According to ML-DFT (r2SCAN), monoclinic BaNi2Fe2N4 (barium nickel iron nitride) (space group C2/c, no. 15) has a bulk elastic modulus of 110 GPa.

According to ML-r2SCAN+rVV10, Cr(110) in contact with SiC(110) (zinc blende type) (remark: this method failed a lab check) has a work of separation W_sep of 3.90 J/m^2.

According to ML-r2SCAN+rVV10, GeSb2Te8S3 (space group Cmmm) has an estimated electronic band gap of 0.00 eV.

According to ML-r2SCAN and r2SCAN+rVV10, trigonal BiTeI (space group P3m1, no. 156) has a static dielectric constant of 25.3.

At the ML-r2SCAN with HSE06 band edges level, C substituting for P (CP) in monoclinic Cu2P3 (copper phosphide) (space group P21, no. 4) (under the most favorable growth conditions for the defect) (remark: further charges may be stable) shows a formation energy ΔE_f with the Fermi level at the center of the bandgap of 1.85 eV.

At the ML-DFT (r2SCAN) level, GaSb(100) with a Ta3Au overlayer shows an interfacial energy of 0.90 J/m^2.

According to ML-r2SCAN+rVV10 with HSE06 band edges, 1L-TiS3 in contact with TiN(110) (remark: this method failed a lab check) has an electron Schottky barrier of 0.16 eV.

According to ML-DFT (r2SCAN), orthorhombic Ba2Sc2S5 (barium scandium sulfide) (space group Pnma, no. 62) (at a temperature of 300 K) has an isotopically pure lattice thermal conductivity of 1.74 W/m-K.